1L WSi2N4 on a Sn(101) electrode
functional: ML-r2SCAN+rVV10 with HSE06 band edges
remark: this method failed a lab check
electron barrier height: 1.09 eV

1L ZrNCl on a NiSi2(110) electrode
functional: ML-r2SCAN+rVV10 with HSE06 band edges
remark: this method failed a lab check
electron barrier height: 0.27 eV

1L ZrSe2 on an As(01-12) electrode
functional: ML-r2SCAN+rVV10 with HSE06 band edges
remark: this method failed a lab check
electron barrier height: 0.23 eV

1L PbI2 on a Td-WTe2 electrode
functional: ML-r2SCAN+rVV10 with HSE06 band edges
remark: this method failed a lab check
electron barrier height: 0.41 eV

monolayer BiOI on CoSi2(111)
functional: ML-r2SCAN+rVV10 with HSE06 band edges
remark: this method failed a lab check
electron barrier height: 0.06 eV

1L antimonene on a V(110) electrode
functional: ML-r2SCAN+rVV10 with HSE06 band edges
remark: this method failed a lab check
electron barrier height: 0.79 eV

1L SnS on a W(111) electrode
functional: ML-r2SCAN+rVV10 with HSE06 band edges
remark: this method failed a lab check
electron barrier height: 0.83 eV

1L InSe on a Pt(100) electrode
functional: ML-r2SCAN+rVV10 with HSE06 band edges
remark: this method failed a lab check
electron barrier height: 0.64 eV

1L Bi2Se3 on a Td-MoTe2 electrode
functional: ML-r2SCAN+rVV10 with HSE06 band edges
remark: this method failed a lab check
electron barrier height: -0.47 eV

1L WS2 on a Ni(100) electrode
functional: ML-r2SCAN+rVV10 with HSE06 band edges
remark: this method failed a lab check
electron barrier height: 0.86 eV

1L PdSe2 on a TaN(100) electrode
functional: ML-r2SCAN+rVV10 with HSE06 band edges
remark: this method failed a lab check
electron barrier height: 0.98 eV

1L BiOI on a NiSi2(111) electrode
functional: ML-r2SCAN+rVV10 with HSE06 band edges
remark: this method failed a lab check
electron barrier height: -0.25 eV